Machine-learning estimates, not calculations

* SrF2(110) (Fm-3m)/InVO4(001) (Cmcm): ML-estimated r²SCAN+rVV10 work of separation (WoS) 1.3 J m⁻²
* YPt3(100) (Pm-3m)/TaB(010) (Cmcm): ML-estimated r²SCAN+rVV10 work of separation (WoS) 5.45 J m⁻²
* Ir(001)/SiC(110) (zinc blende structure): ML-estimated r²SCAN+rVV10 (remark: this method failed its lab check) interfacial cleavage energy 4.43 J m⁻²
* LaZn(100) (Pm-3m)/Pr2O3(100) (Ia-3): ML-estimated r²SCAN+rVV10 (remark: this method failed a lab check: work of separation) work of separation (WoS) 1.63 J m⁻²
* Cr3C2(001) (Pnma)/CsCl(110) (Pm-3m): ML-estimated r²SCAN+rVV10 (remark: this method failed a lab check: work of separation) work of separation (WoS) 0.59 J m⁻²
* CuAl2(110) (I4/mcm)/Cu3Sn(001) (Pmmn): ML-estimated r²SCAN+rVV10 work of separation (WoS) 2.05 J m⁻²
* Hf(10-10) (P6_3/mmc)/Co2Al9(011) (P2_1/c): ML-estimated r²SCAN+rVV10 work of separation (WoS) 3.77 J m⁻²
* Sr3SiO(100) (Pnma)/MgTe2(110) (Pa-3): ML-estimated r²SCAN+rVV10 work of separation (WoS) 1.97 J m⁻²
* PtTe(0001) (R-3m)/AgInS2(101) (I-42d): ML-estimated r²SCAN+rVV10 (remark: this method failed a lab check: work of separation) work of separation (WoS) 0.41 J m⁻²
* Pm-3m MgAu(110) on P42/mnm TiO2(100): ML-estimated r²SCAN+rVV10 (remark: this method failed a lab check: work of separation) work of separation (WoS) 0.99 J m⁻²
* TiSb2(101) (I4/mcm)/Rh(100) (Fm-3m): ML-estimated r²SCAN+rVV10 work of separation (WoS) 3.93 J m⁻²
* Ba2PdF6(100) (Cmce)/Ag3PO4(100) (P-43n): ML-estimated r²SCAN+rVV10 work of separation (WoS) 0.89 J m⁻²
* ThIr5(10-10) (P6/mmm)/Ti2AlC(0001) (P6_3/mmc): ML-estimated r²SCAN+rVV10 work of separation (WoS) 5.68 J m⁻²
* Pm-3m YPd3(111) on Pm-3m Ti3AlN(111): ML-estimated r²SCAN+rVV10 work of separation (WoS) 3.8 J m⁻²
* ZnWO4(010) (P2/c)/TeO2(101) (P4_12_12): ML-estimated r²SCAN+rVV10 work of separation (WoS) 0.56 J m⁻²
* Ti(10-11) (P6_3/mmc)/LuMg(111) (Pm-3m): ML-estimated r²SCAN+rVV10 work of separation (WoS) 2.84 J m⁻²
* TiSi2(001) (Cmcm)/W(110) (Im-3m): ML-estimated r²SCAN+rVV10 work of separation (WoS) 4.41 J m⁻²
* YGa2(10-11) (P6/mmm)/VNi3(101) (I4/mmm): ML-estimated r²SCAN+rVV10 work of separation (WoS) 3.78 J m⁻²
* Pa-3 RuSe2(100) on Pm-3m SrTiO3(100): ML-estimated r²SCAN+rVV10 work of separation (WoS) 0.59 J m⁻²
* Li(110) on Al-ended Ta2AlC(0001) (211 MAX structure): ML-estimated r²SCAN+rVV10 (remark: this method has passed no lab check, and failed one on pairs that react) interfacial cleavage energy 1.94 J m⁻²
* Zr2Ni(101) (I4/mcm)/RuO2(110) (P4_2/mnm): ML-estimated r²SCAN+rVV10 work of separation (WoS) 5.72 J m⁻²
* TiN(100) (Fm-3m)/BaBiO3(010) (C2/m): ML-estimated r²SCAN+rVV10 (remark: this method failed a lab check: work of separation) work of separation (WoS) 2.9 J m⁻²
* Cmmm Ta5B6(010) on Pm-3m ZrRu(111): ML-estimated r²SCAN+rVV10 work of separation (WoS) 5.39 J m⁻²
* SrNbO3(100) (Pnma)/BaMgF4(010) (Cmc2_1): ML-estimated r²SCAN+rVV10 (remark: this method failed a lab check: work of separation) work of separation (WoS) 0.86 J m⁻²